Neural-network predictions (not calculations).

We ran ML-r2SCAN on the (100) surface of Hg6In2Te9 [P-4n2] and found that its ionization energy is 5.23 eV.
When trigonal CsKRbH<sub>3</sub> [P-3m1] is calculated with ML-HSE06, the predicted band gap is 3.54 eV.
We ran ML-r²SCAN+rVV10 with HSE06 band edges on a film of TbHg (100) on Bi<sub>2</sub>O<sub>2</sub>Te (103) (remark: this method failed a lab check; 4f levels left out) and found that its electron barrier is -0.50 eV.
When orthorhombic BiSi<sub>8</sub>As [Pmn2<sub>1</sub>] is calculated with ML-HSE06, the predicted band gap is 0.40 eV.